Estimated by a model fitted to DFT

Crystal; Space group; System; Theory; Remark; Result
YF3; Pnma; interstitial S atoms in charge state 0, orthorhombic; ML-estimated r2SCAN; -; migration barrier 0.6 eV
cubic BN; -; V_B defect as a nearest neighbour of a single Mg atom replacing B; ML-estimated HSE06; -; defect-pair binding energy for Mg_B(-1) + v_B(0) → Mg_B–v_B(-1) 1.22 eV
α-Al2O3; -; yttrium in place of one aluminum atom beside substitutional hafnium on the aluminum sublattice; surrogate HSE06; -; binding energy (attraction positive) for Hf_Al(+1) + Y_Al(0) → Hf_Al–Y_Al(+1) 0.19 eV
monoclinic HfO2; -; In-on-Hf substitution and an interstitial Ni atom side by side; ML-estimated HSE06; -; binding energy (attraction positive) for In_Hf(-1) + Ni_i(-2) → In_Hf–Ni_i(-3) 0.28 eV
4H-carborundum; -; Si-site vanadium adjacent to a Cr interstitial defect; ML-estimated DFT-HSE06; -; pair binding energy for vanadium_Si^{+} + Cr_i^{+} → (vanadium_Si–Cr_i)^{2+} (energy cost of separating the pair) 0.79 eV
HfZrO4; Pc; extra, interstitial C atom next to interstitial H, an ordered alloy; surrogate HSE06; shallow levels aren't counted; transition level for +1/-1 relative to the VBM 3.36 eV
SiGe, ordered as zinc blende (the real alloy is random); -; nearest-neighbour configuration of an interstitial H atom and the Mn interstitial; ML-estimated HSE06; shallow levels aren't counted; E(+1/0) − E_VBM 0.56 eV
wurtzite ZnO; P63mc; complex of beryllium at a zinc site and chlorine on the oxygen site; surrogate HSE06; -; fixed-charge binding energy for Be_Zn(0) + Cl_O(+1) → Be_Zn–Cl_O(+1) 0.41 eV
wurtzite AlN; P63mc; Fe_Al-V_N complex; ML-predicted HSE06; shallow levels aren't counted; thermodynamic charge transition level (+1/0) from the valence band 2.17 eV
hexagonal La2O3; -; substitutional Zn on the La sublattice paired with interstitial Cr; surrogate HSE06; shallow levels aren't counted; +3/+2 charge-state transition energy above the VBM 1.75 eV
β-Si3N4; P63/m; lanthanum at a silicon site paired with an extra, interstitial oxygen atom; ML-predicted HSE06; -; binding energy with the Fermi level at the valence band's top 1.44 eV
InP; -; S interstitial [+1], zinc-blende; estimated r2SCAN; -; migration enthalpy 1.14 eV